Task: estimate the ML-r2SCAN+rVV10 result for PaMg₂CsSb₄O₁₅ (P321).
Answer: CBM effective mass 0.63 m₀

Task: estimate the ML-r2SCAN+rVV10 result for C₉H₁₈Cl₂N₆OS (P1̄).
Answer: CBM effective mass 7.3 m₀